About these data: all values are estimated by a machine-learned model of the named method and are neither calculated nor measured. Some random noise has been added.

For selenium at a site normally held by Si at the interface of Si (110) with an overlayer of V₃Pd (relaxed from COD 1523039) (remark: an idealized interface), surrogate DFT-r2SCAN gives the minimum segregation energy (interface minus semiconductor interior, at the most favourable site) as -2.1 eV.
Within the surrogate DFT-r2SCAN approximation, the relaxed film-substrate work of separation for Y₂SiO₅ (001) (X2 oxyorthosilicate structure) coated with Cr (110), with zirconium at an areal density of 3.5 nm^-2 at the boundary (remark: not checked against measurements) takes the value about 1.8 J m⁻².
With the surrogate DFT-r2SCAN functional, the minimum segregation energy (interface minus semiconductor interior, at the most favourable site) for ScNiGa₂ (relaxed from COD 1522446) on Si (001) with indium substituting for Si at the interface (remark: an idealized interface) works out to -1.6 eV.
Going by surrogate DFT-HSE06, the E_b for neutral pair from neutral constituents (positive = bound) for the Cd-Mn pair (Cd_{Ge}–Mn_{i}) in zincblende Si0.5Ge0.5 (an ordered alloy) should be about 1.8 eV.
The relaxed work of separation (impurity left on the energetically preferred surface) obtained with surrogate DFT-r2SCAN for Au (001) on In₂O₃ (110) (bixbyite structure) with a sheet density of 1.1e15 magnesium atoms per cm² trapped beneath the film (remark: not checked against measurements) is 2.0 J m⁻².
The surrogate DFT-r2SCAN result for the interfacial work of separation of Ag (111) deposited over 7.6 oxygen atoms per square nanometre on SrO (001) (rock salt structure) (remark: not checked against measurements) is about 0.90 J m⁻².
Next is an interface between GdSi (FeB type) and SiGe (110) containing one chlorine atom in an interstitial position (remark: an idealized interface), where surrogate DFT-r2SCAN puts the best-site segregation energy (interface minus semiconductor interior) at -5.83 eV.
Q: What is the surrogate DFT-r2SCAN bulk-to-interface transfer energy (dopant energy at the best interface site minus that in the semiconductor) for indium at a site normally held by Si at the interface of RhGe on SiGe (110) (remark: an idealized interface)? A: about -1.2 eV.
Evaluating the binding energy E$_{b}$ (neutral pair from neutral constituents, > 0 is attractive) for the Al$_{i}$–v$_{Ga}$ center in gallium phosphide (GaP) with surrogate DFT-HSE06 gives 6.27 eV.
For a system consisting of an Au_{Si}-C_{Si} pair in elemental silicon, the surrogate DFT-HSE06 E_bind for neutral defects (positive means attraction) is about 0.4 eV.
If you need the binding energy of the complex for neutral defects (isolated defects minus complex) for substitutional Li next to substitutional Sr in Ge, surrogate DFT-HSE06 gives 2.79 eV.
The predicted interstitial trapping energy (energy before capture minus energy after, neutral charge states throughout) for the Zr_i defect trapped by a vacancy decorated with one N on adjacent substitutional sites in Si, using surrogate DFT-HSE06, is about 4.07 eV.
In this work, the Eb (positive = bound) for neutral defects for a Ca–P defect pair (Ca_Si–P_O) in zircon (ZrSiO4) at the surrogate DFT-HSE06 level is 5.23 eV.
Evaluating the segregation energy (minimum dopant energy over interface sites minus its energy within the semiconductor) for a substitutional antimony atom at an interface site in the YCu₂/Si (111) stack (remark: an idealized interface) with surrogate DFT-r2SCAN gives -1.42 eV.
The table lists the surrogate DFT-HSE06 E_b for neutral pair from neutral constituents (positive if bound) for a defect pair of an Al interstitial defect and a Pt interstitial defect in sinoite (disilicon dinitride oxide) as about 2.8 eV.
Here the interfacial segregation energy (energy at the preferred interface site, taking the semiconductor interior as zero) for titanium at an interstitial site in the interfacial region of V₄As₃/Si (111) (remark: an idealized interface) is given by surrogate DFT-r2SCAN as about -1.76 eV.
